Approximate values from a learned model for materials that may not exist

Calculations on Be8In3Ge4HN16 [Cm, No. 8] with ML-G0W0 with spin-orbit coupling yield an estimated VBM–CBM gap of 3.9 eV.
Calculations on CuPdP2O7 [C2, No. 5] with ML-r²SCAN yield a formation energy per atom of -1.7 eV atom⁻¹.
With ML-DD-RSH-CAM, we obtain for Mg incorporated on the Si sublattice in Bi2Si3O9 [P6_3/m, No. 176] (remark: further charges may be stable) a donor level (0/+) above E_v of 1.3 eV.
Calculations on AgBi5Nb4O18 [Cm, No. 8] with ML-r²SCAN yield a clamped-ion dielectric permittivity ε(∞) of 5.7.
With ML-r2SCAN+rVV10 with HSE06 band edges, we obtain for R3m MoS2(0001)/P4mm CaTiO3(100) a barrier height for holes going from the film to the substrate of 1.1 eV.
With ML-r²SCAN, we obtain for Sc2GaIO8 [Cmmm, No. 65] an electron effective mass of 0.6 m₀.
With ML-r2SCAN+rVV10 with HSE06 band edges, we obtain for Pnma CaTiO3(100)/Pm-3m K3AuO(110) a barrier height for holes going from the film to the substrate of -3.0 eV.
With ML-r2SCAN with HSE06 band edges, we obtain for Li on Sr's site in SrWO4 [I41/a] (in the growth that favours it most) (remark: further charges may be stable) a formation energy (E_F = E_g/2) of 0.6 eV.
With ML-r2SCAN with HSE06 band edges, we obtain for I incorporated on the S sublattice in CsLiPaS3 [Cmcm, No. 63] (remark: further charges may be stable) a donor level (0/+) above E_v of 1.7 eV.
With ML-r²SCAN, we obtain for a (0 0 1) slab of PtAuTe4 [P2/m, No. 10] a WF of 4.9 eV.
With ML-r2SCAN with HSE06 band edges, we obtain for Ca on Rb's site in Rb2BO3 [P63/mmc] (remark: further charges may be stable) an acceptor level (-/0) above E_v of 3.3 eV.
With ML-r2SCAN+rVV10 with HSE06 band edges, we obtain for I4/mmm Rb2HgO2(001)/Fd-3m ZnGa2O4(111) a barrier height for holes going from the film to the substrate of -0.5 eV.
With ML-r2SCAN+rVV10 with HSE06 band edges, we obtain for I41md NbAs(001) on P63mc CdS(11-20) (remark: this method failed a lab check) an n-type Schottky barrier height of 0.1 eV.
With ML-r2SCAN+rVV10, we obtain for BaSrLiScZn15S19 [P-1, No. 2] a bulk modulus of 64 GPa.
With ML-r²SCAN, we obtain for a (1 3 1) slab of ZrGaSn2 [Cmcm, No. 63] a WF of 4.2 eV.
Calculations on interstitial H in Ba3Tl4CdSn4Te11 [P-1, No. 2] (growth conditions most conducive to defect formation) with ML-r2SCAN+rVV10 with HSE06 band edges (remark: further charges may be stable) yield a formation energy (E_F = E_g/2) of 1.4 eV.